Q: What does ML-r2SCAN+U and HSE06 give for ScS2O6 in P-1, No. 2?
A: The static dielectric constant κ is 7.5.

Q: What does ML-DFT-r2SCAN give for the a-SiO2/largely disordered Hf interface (remark: a learned potential made the glass)?
A: The unrelaxed W_sep is 3.58 J/m^2.

Task: estimate the ML-r2SCAN+rVV10 result for Ra2Lu(BO3)2Cl in P21/m.
Answer: modulus of rigidity 32.4 GPa

Q: What does ML-RPBE give for TmRh4In2 (001) in Pnma, No. 62?
A: The Ead of H using RPBE is -0.53 eV.

Q: What does ML-r2SCAN+rVV10 give for Sr2Ca2Bi2Se in Cmc2_1, No. 36?
A: The direction-averaged phonon thermal conductivity of the isotopically pure crystal at 300 K from the Boltzmann transport equation with r2SCAN is 1.02 W/mK.

Task: estimate the ML-r2SCAN+U result for MnSrSnO5 in Pnnm, No. 58.
Answer: effective mass of holes 2.93 m₀

Task: estimate the ML-DFT-HSE06 result for Ba5ScO6 in C2/m, No. 12.
Answer: estimated band-gap energy 0.00 eV

Q: What does ML-r2SCAN+U give for CdCoF6 in R-3, No. 148?
A: The bulk elastic modulus is 31.7 GPa.

Task: estimate the ML-DFT-r2SCAN result for SrY3HfN5 in I4/mmm, No. 139.
Answer: estimated band-gap energy 0.36 eV

Q: What does ML-DFT-r2SCAN give for TiNb15Co16In12Si4 in R3m?
A: The modulus of rigidity is 83 GPa.

Task: estimate the ML-DFT-r2SCAN result for MgCu7Ga2Bi2 in C2/m.
Answer: estimated band-gap energy 0.00 eV

Task: estimate the ML-DFT-r2SCAN result for Ta3W2Pd (112) in P4/mmm, No. 123.
Answer: work function 4.48 eV

Task: estimate the ML-DFT-r2SCAN result for Y2CoNi9 in Cmmm.
Answer: intrinsic resistivity at 300 K 15.2 μΩ·cm

Task: estimate the ML-DFT-r2SCAN result for amorphous Ta63Zr23Ir14 oxide (remark: a learned potential made the glass).
Answer: dielectric constant κ (static) 19.3

Task: estimate the ML-DFT-r2SCAN result for MgZn2Ga (210) in Fm-3c, No. 226.
Answer: work function 4.04 eV

Q: What does ML-r2SCAN+rVV10 give for Li2Sr2Cd2Ge2Te4Se3 in Cm, No. 8?
A: The formation energy per atom is -1.01 eV per atom.

Task: estimate the ML-r2SCAN+rVV10 result for Ca3V2O8 (calcium orthovanadate) in R-3m, No. 166.
Answer: modulus of rigidity 43.7 GPa

Task: estimate the ML-r2SCAN+U result for MnRh2O4 in Pnma.
Answer: modulus of rigidity 69 GPa

Task: estimate the ML model of the study of adsorption in HSE06+D4 (starting from r2SCAN's structures) result for Ba2GeF8 (111) in C2/m, No. 12.
Answer: CO adsorption energy (HSE06+D4) -0.29 eV

Q: What does ML-r2SCAN+rVV10 give for Pnma TiSi(001) on P63mc MgTe(11-20) (remark: this method failed a lab check)?
A: The work of separation per unit area is 0.88 J/m^2.

Task: estimate the ML-HSE06 on a learned potential's paths result for Sr diffusing interstitially in Sr2GdNbO6 in Fm-3m, No. 225 (ion charge: 2, path: the easiest).
Answer: activation barrier for hopping 0.52 eV

Q: What does ML-r2SCAN+rVV10 with HSE06 band edges give for monolayer α-In2Se3 (tetrahedral In down) on a TiC(100) electrode (remark: this method failed a lab check)?
A: The Schottky barrier to the conduction band is 0.55 eV.

Task: estimate the ML model of the study of adsorption in HSE06+D4 (starting from r2SCAN's structures) result for Pd11Sb2Ge2 (001) in Pnma, No. 62.
Answer: chlorine adsorption energy E_ads at the HSE06-D4 level -1.07 eV

Task: estimate the ML-DFT-r2SCAN result for a neutral Tl vacancy in SmMgHgTl in F-43m, No. 216 (Tl-rich chemical potentials).
Answer: formation enthalpy 1.01 eV